# Neural-network predictions for known or invented materials (not first-principles results)

At the ML-hybrid DFT (HSE06) level, TeS2 (Pbcn) shows a high-frequency dielectric constant ε<sub>∞</sub> of 7.72.

According to ML-DFT (r2SCAN), Zn<sub>2</sub>Sn<sub>3</sub>Pd<sub>20</sub>Pt<sub>15</sub> (P4/mmm, #123) has a bulk modulus of 208 GPa.

At the ML-DFT (r2SCAN) level, the (201) face of pyrite-type copper diselenide shows a workfunction of 5.30 eV.

According to ML-r2SCAN with HSE06 band edges, YRh<sub>2</sub> on top of CdSe(0001) (remark: this method failed a lab check) has an n-type SBH of -0.55 eV.